Estimates, from a fitted model

# ML-estimated point of fusion [K]; ML-estimated formation enthalpy per atom [eV/atom]; ML-estimated modulus of rigidity [GPa]; ML-estimated bulk modulus K [GPa]; ML-estimated thermal conductivity [W/(m K)]
rubidium praseodymium iodide Rb3PrI6: 882, -1.69, 5.1, 10, 0.466
GeAu: 680, -0.01, 26.7, 100, 37.7
LaGa intermetallic: 1420, -0.66, 30.7, 54, 6.2
tetragonal MnFe2Pd9 intermetallic (P4/mmm): 1494, -0.20, 62, 170, 34.5
rubidium lanthanum bromide Rb2LaBr5: 914, -2.20, 8.1, 16, 0.60
TaI5: 659, -0.47, 7.1, 11, 0.69
Cu0.465In0.387Tb0.043Ge0.565S2: 1086, -0.61, 21.8, 44, 1.35
hafnium(IV) bromide (HfBr4): 685, -1.58, 6.7, 12, 0.90
rubidium zinc bismuth bromide Rb3Zn3BiBr12: 676, -1.34, 6.3, 13, 0.354
iron boride Fe3B4: 1811, -0.28, 143, 250, 26.4
Rb1.61Cs0.39TeBr6: 937, -1.17, 6.9, 14, 0.417
I2O7: 465, -0.14, 23.7, 28, 5.6
F2: 78.0, -0.22, 3.52, 4.0, 2.33
Ni11O3: 1412, -0.34, 66, 180, 24.9
tantalum niobium arsenide Ta0.828Nb0.092As: 2194, -0.60, 100, 180, 7.1
scandium(III) bromide (ScBr3): 1009, -1.99, 10.0, 15, 1.70